Surrogate-model predictions for materials that may not exist:

Calculations on melt-quenched amorphous aluminum magnesium boron oxide (Mg/(Al+Mg+B) = 0.32, B/(Al+Mg+B) = 0.13) with ML-r2SCAN with HSE06's shift (remark: a learned potential made the glass; this method failed a lab check) yield an estimated Tauc band gap of 5.3 eV.
Calculations on melt-quenched amorphous Te-Ti-Se-Ge (28 at.% Ti, 13 at.% Se and 12 at.% Ge, balance Te) with ML-r2SCAN with HSE06's shift (remark: a learned potential made the glass; this method failed a lab check) yield an estimated Tauc band gap of 1.2 eV.
With ML-r2SCAN with HSE06's shift, we obtain for melt-quenched amorphous lanthanum tantalum hafnium titanium oxide (Ta/(La+Ta+Hf+Ti) = 0.24, Hf/(La+Ta+Hf+Ti) = 0.19, Ti/(La+Ta+Hf+Ti) = 0.16) (remark: a learned potential made the glass; this method failed a lab check) an estimated Tauc band gap of 4.7 eV.
With ML-r2SCAN with HSE06's shift, we obtain for melt-quenched amorphous SiYON (29.1 at.% Si, 11.9 at.% Y, 24.8 at.% O and 34.2 at.% N) (remark: a learned potential made the glass; this method failed a lab check) an estimated Tauc band gap of 4.5 eV.
Calculations on melt-quenched amorphous Se-Ge-As-Te (34 at.% Ge, 20 at.% As and 5 at.% Te, balance Se) with ML-r2SCAN with HSE06's shift (remark: a learned potential made the glass; this method failed a lab check) yield an estimated Tauc band gap of 1.0 eV.
With ML-r2SCAN with HSE06's shift, we obtain for melt-quenched amorphous tantalum silicon niobium lanthanum oxide (Si/(Ta+Si+Nb+La) = 0.34, Nb/(Ta+Si+Nb+La) = 0.12, La/(Ta+Si+Nb+La) = 0.11) (remark: a learned potential made the glass; this method failed a lab check) an estimated Tauc band gap of 4.7 eV.
Calculations on melt-quenched amorphous Se-P-Te-Ge (11 at.% P, 11 at.% Te and 6 at.% Ge, balance Se) with ML-r2SCAN with HSE06's shift (remark: a learned potential made the glass; this method failed a lab check) yield an estimated Tauc band gap of 1.3 eV.
With ML-r2SCAN with HSE06's shift, we obtain for melt-quenched amorphous SiZrYON (18.3 at.% Si, 11.5 at.% Zr, 6.1 at.% Y, 54.4 at.% O and 9.6 at.% N) (remark: a learned potential made the glass; this method failed a lab check) an estimated Tauc band gap of 4.5 eV.
Calculations on melt-quenched amorphous indium tungsten zinc oxide (W/(In+W+Zn) = 0.21, Zn/(In+W+Zn) = 0.19) with ML-r2SCAN with HSE06's shift (remark: a learned potential made the glass; this method failed a lab check) yield an estimated Tauc band gap of 3.3 eV.
With ML-r2SCAN with HSE06's shift, we obtain for melt-quenched amorphous Sb-Se-Ge-Te (18 at.% Se, 14 at.% Ge and 13 at.% Te, balance Sb) (remark: a learned potential made the glass; this method failed a lab check) an estimated Tauc band gap of 0.3 eV.
Calculations on amorphous Si47Ca45La8 oxide with ML-r2SCAN with HSE06's shift (remark: a learned potential made the glass; this method failed a lab check) yield an estimated Tauc band gap of 6.3 eV.
Calculations on melt-quenched amorphous Se-Ge-Te-Si (16 at.% Ge, 10 at.% Te and 6 at.% Si, balance Se) with ML-r2SCAN with HSE06's shift (remark: a learned potential made the glass; this method failed a lab check) yield an estimated Tauc band gap of 1.5 eV.
With ML-r2SCAN with HSE06's shift, we obtain for amorphous Ag58Te42 oxide (remark: a learned potential made the glass; this method failed a lab check) an estimated Tauc band gap of 2.8 eV.
With ML-r2SCAN with HSE06's shift, we obtain for melt-quenched amorphous tungsten aluminum oxide (Al/(W+Al) = 0.47) (remark: a learned potential made the glass; this method failed a lab check) an estimated Tauc band gap of 4.3 eV.
Calculations on melt-quenched amorphous boron germanium silicon oxide (Ge/(B+Ge+Si) = 0.19, Si/(B+Ge+Si) = 0.17) with ML-r2SCAN with HSE06's shift (remark: a learned potential made the glass; this method failed a lab check) yield an estimated Tauc band gap of 6.5 eV.
Calculations on melt-quenched amorphous zirconium tantalum hafnium titanium oxide (Ta/(Zr+Ta+Hf+Ti) = 0.29, Hf/(Zr+Ta+Hf+Ti) = 0.22, Ti/(Zr+Ta+Hf+Ti) = 0.1) with ML-r2SCAN with HSE06's shift (remark: a learned potential made the glass; this method failed a lab check) yield an estimated Tauc band gap of 4.6 eV.
Calculations on melt-quenched amorphous aluminum tin germanium lanthanum oxide (Sn/(Al+Sn+Ge+La) = 0.3, Ge/(Al+Sn+Ge+La) = 0.26, La/(Al+Sn+Ge+La) = 0.13) with ML-r2SCAN with HSE06's shift (remark: a learned potential made the glass; this method failed a lab check) yield an estimated Tauc band gap of 3.8 eV.
Calculations on melt-quenched amorphous hafnium aluminum niobium oxide (Al/(Hf+Al+Nb) = 0.27, Nb/(Hf+Al+Nb) = 0.05) with ML-r2SCAN with HSE06's shift (remark: a learned potential made the glass; this method failed a lab check) yield an estimated Tauc band gap of 4.7 eV.
With ML-r2SCAN with HSE06's shift, we obtain for melt-quenched amorphous tin zinc tungsten oxide (Sn0.77Zn0.15W0.08O1.93) (remark: a learned potential made the glass; this method failed a lab check) an estimated Tauc band gap of 2.7 eV.
With ML-r2SCAN with HSE06's shift, we obtain for melt-quenched amorphous gallium hafnium aluminum oxide (Ga0.83Hf0.13Al0.04O1.565) (remark: a learned potential made the glass; this method failed a lab check) an estimated Tauc band gap of 3.8 eV.
With ML-r2SCAN with HSE06's shift, we obtain for melt-quenched amorphous HfZrON (35.2 at.% Hf, 2.7 at.% Zr, 34.8 at.% O and 27.3 at.% N) (remark: a learned potential made the glass; this method failed a lab check) an estimated Tauc band gap of 3.3 eV.
With ML-r2SCAN with HSE06's shift, we obtain for melt-quenched amorphous silicon boron phosphorus oxide (B/(Si+B+P) = 0.16, P/(Si+B+P) = 0.12) (remark: a learned potential made the glass; this method failed a lab check) an estimated Tauc band gap of 8.0 eV.
Calculations on melt-quenched amorphous hafnium tantalum oxide (Ta/(Hf+Ta) = 0.41) with ML-r2SCAN with HSE06's shift (remark: a learned potential made the glass; this method failed a lab check) yield an estimated Tauc band gap of 4.9 eV.
Calculations on amorphous Hf43Y28Al16La13 oxynitride with 50% N with ML-r2SCAN with HSE06's shift (remark: a learned potential made the glass; this method failed a lab check) yield an estimated Tauc band gap of 3.3 eV.
Calculations on amorphous La53Zr40Sb7 oxide with ML-r2SCAN with HSE06's shift (remark: a learned potential made the glass; this method failed a lab check) yield an estimated Tauc band gap of 4.9 eV.
Calculations on melt-quenched amorphous titanium niobium silicon lanthanum oxide (Nb/(Ti+Nb+Si+La) = 0.22, Si/(Ti+Nb+Si+La) = 0.17, La/(Ti+Nb+Si+La) = 0.06) with ML-r2SCAN with HSE06's shift (remark: a learned potential made the glass; this method failed a lab check) yield an estimated Tauc band gap of 4.2 eV.
With ML-r2SCAN with HSE06's shift, we obtain for melt-quenched amorphous aluminum zirconium lead tantalum oxide (Al0.78Zr0.09Pb0.07Ta0.06O1.57) (remark: a learned potential made the glass; this method failed a lab check) an estimated Tauc band gap of 5.0 eV.
With ML-r2SCAN with HSE06's shift, we obtain for melt-quenched amorphous magnesium boron oxide (Mg0.88B0.12O1.06) (remark: a learned potential made the glass; this method failed a lab check) an estimated Tauc band gap of 4.5 eV.
Calculations on melt-quenched amorphous HfLaSiON (29.2 at.% Hf, 7 at.% La, 2.7 at.% Si, 34.2 at.% O and 26.8 at.% N) with ML-r2SCAN with HSE06's shift (remark: a learned potential made the glass; this method failed a lab check) yield an estimated Tauc band gap of 3.4 eV.
With ML-r2SCAN with HSE06's shift, we obtain for melt-quenched amorphous Sb-Ge-P (20 at.% Ge and 11 at.% P, balance Sb) (remark: a learned potential made the glass; this method failed a lab check) an estimated Tauc band gap of 0.3 eV.
With ML-r2SCAN with HSE06's shift, we obtain for melt-quenched amorphous silicon hafnium calcium oxide (Hf/(Si+Hf+Ca) = 0.26, Ca/(Si+Hf+Ca) = 0.08) (remark: a learned potential made the glass; this method failed a lab check) an estimated Tauc band gap of 6.3 eV.
Calculations on amorphous As48Si17Se35 with ML-r2SCAN with HSE06's shift (remark: a learned potential made the glass; this method failed a lab check) yield an estimated Tauc band gap of 1.5 eV.